Surrogate-model predictions for possibly hypothetical materials.

[ML-r2SCAN] Cu1 Gd1 O8 S2 (space group P-1, triclinic): electron band mass = 21 m_0
[ML-r2SCAN+rVV10] C9H16DyNaO9 (space group P-1, triclinic): electron band mass = 6 m_0
[ML-r2SCAN] Cs6 Ge4 Mg1 O39 Te9 (space group P21/m, monoclinic): electron band mass = 0.5 m_0
[ML-r2SCAN] Ba1 La1 Li1 O3 (space group Cmcm, orthorhombic): electron band mass = 0.7 m_0
[ML-r2SCAN] Cu1 F6 Rb1 (space group R-3m, rhombohedral): electron band mass = 5 m_0
[ML-r2SCAN+U] Y3ScO6 (space group P-4): electron band mass = 0.9 m_0
[ML-r2SCAN] Hf1 Rh1 Sb1 (space group F-43m, cubic): electron band mass = 0.9 m_0
[ML-r2SCAN+rVV10] C7H12I3CuNO (space group P-1, triclinic): electron band mass = 12 m_0
[ML-r2SCAN+rVV10] Ce3 Cu1 S7 Sn1 (space group P63, hexagonal): electron band mass = 15 m_0
[ML-r2SCAN+rVV10] Br5 Cs2 F1 Sn1 (space group I4mm, tetragonal): electron band mass = 0.5 m_0
[ML-r2SCAN+rVV10] Ge4H6C8N24O3 (space group P-1, triclinic): electron band mass = 5 m_0
[ML-r2SCAN] Hf3 O50 Te14 Zr8 (space group P3m1, trigonal): electron band mass = 2.1 m_0
[ML-r2SCAN] Cd1 Mo1 O6 Sb1 (space group P42nm, tetragonal): electron band mass = 3 m_0
[ML-r2SCAN+rVV10] MnSb4S7 (space group C2/m): electron band mass = 0.3 m_0
[ML-r2SCAN+rVV10] I5 In2 Li1 Na1 Sm1 Te2 (space group P-1, triclinic): electron band mass = 0.6 m_0
[ML-r2SCAN+rVV10] As3 Be2 Ge2 Sb1 (space group C2, monoclinic): electron band mass = 0.3 m_0